Neural-network predictions

amorphous SiO2/HfO2 with a mixed-oxide dipole layer (50% Be, 50% Nd)
functional: ML-r2SCAN meta-GGA
remark: a learned potential made the glass; this method failed a lab check; the HfO2 is largely crystalline
threshold shift: -0.311 V

amorphous Si0.8La0.2O1.16N0.5/InGaAs2 stack
functional: ML-r2SCAN with hybrid band edges
remark: a learned potential made the glass; this method failed a lab check
electron barrier: 3.58 eV

AgBS2 (P-1), (001) surface
functional: ML-r2SCAN+rVV10
surface energy: 0.19 J/m2

cubic GaAs(110)/rhombohedral CrGeTe3(0001) stack
functional: ML-r2SCAN+rVV10
remark: this method failed a lab check
work of separation: 0.26 J/m²

amorphous Si65Ca35 oxynitride with 10% N
functional: ML-r2SCAN+rVV10
remark: a learned potential made the glass
formation energy: -2.93 eV/atom

amorphous Sb15Se59S26
functional: ML-r2SCAN+rVV10
remark: a learned potential made the glass
density: 4.08 g/cm³

W3Ni on top of amorphous HfSiO4, with 4.5 interfacial O atoms per nm²
functional: ML-r2SCAN meta-GGA
remark: a learned potential made the glass; this method failed a lab check
effective work function: 4.70 eV

BaGeP2O8 (P-3, trigonal)
functional: ML-r2SCAN meta-GGA
hole mass: 2.61 m_e

GaSb0.75As0.25/Al0.9375In0.0625As heterostructure, coherently strained to (110)-oriented InAs
functional: ML-HSE06+SOC
remark: this method failed a lab check
electron barrier from the first layer into the second: 0.20 eV

Y3La2S4 (C2/m, monoclinic), paired La-on-Y and Y-on-La antisites, charge: 0
functional: ML-r2SCAN meta-GGA
energy to exchange two nearby atoms: 0.12 eV

Co3Cr3C (Fd-3m, cubic), (311)-oriented surface
functional: ML-r2SCAN meta-GGA
work function: 4.17 eV

HgRb2 (R-3m, rhombohedral)
functional: ML-vdW-DF-cx
energy of formation: -0.08 eV/atom

LaGe2 (Pnnm, orthorhombic)
functional: ML-PBEsol+SOC
phonon-limited resistivity at 300 K: 50 μΩ cm

LaRhSO6 (P-31c), (10-12) surface
functional: ML-r2SCAN meta-GGA
ionization energy: 5.13 eV

NbRuPd (Cmcm)
functional: ML-r2SCAN meta-GGA
shear modulus: 74 GPa

NiAu3 (Pm-3m)
functional: ML-r2SCAN meta-GGA
bulk modulus: 163 GPa

Ni2LiSi4 (R-3m, rhombohedral)
functional: ML-r2SCAN meta-GGA
phonon-limited resistivity at 300 K: 10.4 μΩ cm

amorphous Al40Hf31Mg29 oxide
functional: ML-r2SCAN+rVV10
remark: a learned potential made the glass
Young's modulus: 143 GPa

AuTiHf6 (Pm-3, cubic), (100)-oriented surface
functional: ML-r2SCAN meta-GGA
surface energy: 1.96 J/m2

Cu(111) on Si3N4(0001) (β-silicon nitride structure)
functional: ML-r2SCAN+rVV10
remark: this method failed a lab check
work of separation: 1.70 J/m²

AgGeF5 (C2/c, monoclinic)
functional: ML-r2SCAN meta-GGA
energy of formation: -2.23 eV/atom

Lu5Si3 on Ga2AsP(001)
functional: ML-r2SCAN meta-GGA
interface energy: -0.61 J/m²

cubic MgS(100) with a monoclinic Al2O3(100) overlayer
functional: ML-r2SCAN+rVV10 with HSE06 band edges
valence offset (film less substrate): -2.15 eV

Ru(0001)/BiOCl(001) (matlockite type) interface
functional: ML-r2SCAN+rVV10
remark: this method failed a lab check
work of separation: 0.64 J/m²

Al7Cu2Co (P-4m2, tetragonal)
functional: ML-r2SCAN meta-GGA
bulk modulus: 113 GPa

Si0.78125Ge0.09375Sn0.125/Si on Ge(001)
functional: ML-HSE06+SOC
remark: this method failed a lab check
hole barrier from the first layer into the second: 0.15 eV

Ba6As3P (P21/c)
functional: ML-r2SCAN+rVV10
energy of formation: -1.25 eV/atom

71SiO2·29Y2O3 glass
functional: ML-HSE06 hybrid DFT
remark: a learned potential made the glass
estimated gap with tail states: 5.74 eV

CdLi2O2 (C2/c, monoclinic)
functional: ML-r2SCAN meta-GGA
shear modulus: 40.1 GPa

Ga0.4375In0.5625As/Al0.875In0.125Sb heterostructure, coherently strained to (001)-oriented Zn0.125Cd0.875Se
functional: ML-HSE06+SOC
remark: this method failed a lab check
hole barrier from the first layer into the second: -0.31 eV

USc2O6 (P42/mnm, tetragonal), uranium vacancy, under the most favorable growth conditions for the defect
functional: ML-r2SCAN with HSE06 band edges
remark: further charges may be stable
formation energy with Fermi level in mid gap: 7.30 eV

Sc4Tl2N3 (P1, triclinic)
functional: ML-r2SCAN meta-GGA
bulk modulus: 103 GPa